Predictions of a model fitted to DFT (not simulated directly)

an Y(0001) contact to 1L TiS3 was studied in ML-r2SCAN+rVV10 with HSE06 band edges (remark: this method failed a lab check), where its electron barrier equals -0.04 eV.
Within ML-r2SCAN, GaSCN [Pbcm] (remark: without LO-TO splitting) is found to have a top optical phonon of 2351 cm⁻¹.